A machine-learned model estimated all of the following values to approximate the stated functional; they are not calculations or measurements. Some random noise has been added.

Density functional theory with surrogate r2SCAN meta-GGA puts the relaxed separation work (lower of the values for leaving the impurity on the film or on the substrate) for the CuPd(110)/tungsten dioxide (100) boundary decorated with Zr impurities at 5.4e14 cm⁻² (remark: not checked against measurements) at 2.7 J m-2.
At the surrogate HSE06 hybrid DFT level, the E_b (neutral pair from neutral constituents, positive means attraction) for Hf_i-Nb_Ge in diamond-cubic Ge is 1.75 eV.
The surrogate HSE06 hybrid DFT data give the association energy (neutral pair from neutral constituents, positive means attraction) for a substitutional Zr impurity complexed with a substitutional Ta impurity in germanium (Ge) as about 2.08 eV.
If you need the bulk-to-interface segregation energy for substitutional C at the junction of a-Y2Zr2O7 and Si3Ge(001) (remark: an idealized interface; a learned potential made the glass), surrogate r2SCAN meta-GGA gives about -0.96 eV.
